Surrogate-model predictions

cubic LaNi₂(100)/HfO₂(100) (Pca2₁) stack by estimated r²SCAN+rVV10 (remark: this method failed a lab check: work of separation) => separation work 1.97 J/m^2
tetragonal PaAs₂(001)/orthorhombic ZnAs(010) stack by estimated r²SCAN+rVV10 (remark: this method failed a lab check: work of separation) => separation work 0.9 J/m^2
hexagonal YCu₅(10-10)/cubic Au(100) stack by estimated r²SCAN+rVV10 => separation work 3.17 J/m^2
Ca(001) on C-ended Ti3AlC(111) (antiperovskite structure) by estimated r²SCAN+rVV10 (remark: this method has passed no lab check, and failed one on pairs that react) => ideal work of separation (W_sep) 2.32 J/m^2
cubic Pd(110)/cubic LaAlO₃(110) stack by estimated r²SCAN+rVV10 (remark: this method failed a lab check: work of separation) => separation work 1.61 J/m^2
Ga(010) on Si-ended Ti3SiC2(0001) (312 MAX structure) by estimated r²SCAN+rVV10 (remark: this method has passed no lab check, and failed one on pairs that react) => ideal work of separation (W_sep) 2.12 J/m^2
I4/mcm CoSn2(110) on Fd-3m HfMo2(111) by estimated r²SCAN+rVV10 => separation work 4.42 J/m^2
hexagonal Ti(10-10)/rhombohedral NaInS₂(10-14) stack by estimated r²SCAN+rVV10 (remark: this method failed a lab check: work of separation) => separation work 2.66 J/m^2
cubic YZn(100)/rhombohedral RbSmO₂(10-11) stack by estimated r²SCAN+rVV10 (remark: this method failed a lab check: work of separation) => separation work 0.97 J/m^2
P6/mmm LaGa2(10-12) on Pm-3m BaSnO3(110) by estimated r²SCAN+rVV10 (remark: this method failed a lab check: work of separation) => separation work 2.28 J/m^2
cubic YPt₃(100)/hexagonal LaZn₅(10-10) stack by estimated r²SCAN+rVV10 => separation work 4.28 J/m^2
Cd(0001) on In2O3(0001) (corundum structure) by estimated r²SCAN+rVV10 (remark: this method failed a lab check: a work of adhesion's change between two substrates) => ideal work of separation (W_sep) 1.14 J/m^2
cubic SrZrO₃(110)/cubic SnF₃(100) stack by estimated r²SCAN+rVV10 => separation work 1.34 J/m^2
I4/mcm Ta2Ni(110) on P63/mmc SrCuAs(0001) by estimated r²SCAN+rVV10 (remark: this method failed a lab check: work of separation) => separation work 1.25 J/m^2
W(100) (Im-3m)/hexagonal Ru₇B₃(11-20) stack by estimated r²SCAN+rVV10 => separation work 6.15 J/m^2
cubic Fe₃Al(110)/hexagonal YGa₂(10-11) stack by estimated r²SCAN+rVV10 => separation work 2.79 J/m^2
P63/mmc YCuO2(11-22) on Fm-3m CaSe(100) by estimated r²SCAN+rVV10 => separation work 0.85 J/m^2
Cmcm ScSi(001) on P2/c GdTaO4(010) by estimated r²SCAN+rVV10 (remark: this method failed a lab check: work of separation) => separation work 1.28 J/m^2
Fm-3m BaTe(100) on I-4 ZnGa2Se4(001) by estimated r²SCAN+rVV10 => separation work 0.79 J/m^2
orthorhombic HfSi(001)/hexagonal WC(10-10) stack by estimated r²SCAN+rVV10 => separation work 3.26 J/m^2
Cmcm ZrTe5(010) on P63mc CdBr2(0001) [4H polytype] by estimated r²SCAN+rVV10 (remark: this method failed a lab check: work of separation) => separation work 0.18 J/m^2
Sn(100)/B-terminated CuAl2-structured W₂B(001) interface by estimated r²SCAN+rVV10 (remark: this method has passed no lab check, and failed one on pairs that react) => ideal work of separation (W_sep) 1.73 J/m^2
cubic ZrMo₂(110)/orthorhombic Si₂N₂O(110) stack by estimated r²SCAN+rVV10 (remark: this method failed a lab check: work of separation) => separation work 2.76 J/m^2
tetragonal In(110)/rhombohedral Ga₂O₃(01-12) stack by estimated r²SCAN+rVV10 (remark: this method failed a lab check: work of separation) => separation work 0.88 J/m^2